Surrogate-model predictions for known or invented materials (not first-principles results)

Calculations on NbGa3 on a CdS(0001) substrate with ML-r2SCAN with HSE06 band edges (remark: this method failed a lab check) yield a Schottky barrier Φn of 0.14 eV.
Calculations on the (0001) facet of SrRu3B2 (strontium ruthenium boride) (P6/mmm) with ML-r²SCAN yield a surface energy of 1.82 J/m2.
Calculations on Ni3Si on a 3C-SiC(110) substrate with ML-r²SCAN yield an interface energy per unit area of 2.10 J/m2.
Calculations on the bcc Mo(100)/orthorhombic Na3AgO2(110) interface with ML-r2SCAN+rVV10 with HSE06 band edges (remark: this method failed a lab check) yield a Schottky barrier Φn of 0.42 eV.
Calculations on HfRuIrAl intermetallic (F-43m) with ML-HSE06 yield an estimated band-gap energy of 0.53 eV.
With ML-r²SCAN, we obtain for a-SiO2/(Te,Nd)Ox/a-HfO2 (Te:Nd = 75:25 in the interlayer) (remark: a learned potential made the glass; this method failed a lab check; the HfO2 is largely crystalline) a gate threshold voltage shift of -0.715 V.
Calculations on CaAuF5 (P-1) with ML-r²SCAN yield an electron effective mass of 6.6 m₀.
With ML-r2SCAN, quasi-harmonic to first order, we obtain for SrRh4B (strontium rhodium boride) (P6/mmm) a r2SCAN-calculated average linear thermal expansivity at T = 300 K of 9.6 10⁻⁶/K.
Calculations on MnCuZnP2 (manganese copper zinc phosphide) (C2/m) with ML-r2SCAN+rVV10 yield an estimated band-gap energy of 0.00 eV.
Calculations on an interstitial H atom (H_i) in ordered Ga0.75Al0.25P (I-42m) with an ML model of the study of a defect (r2SCAN, against HSE06's band edges) (remark: further charges may be stable) yield a mid-gap defect formation energy in the most favourable chemical-potential limit of 2.21 eV.
Calculations on Mg2H3F (P42/mnm) with ML-r²SCAN (remark: without LO-TO splitting) yield an ω_max(Γ) of 1414 cm⁻¹.
Calculations on amorphous Hf61Si28La11 oxide with ML-r2SCAN with HSE06's shift (remark: a learned potential made the glass; this method failed a lab check) yield an estimated Tauc gap energy ET of 5.80 eV.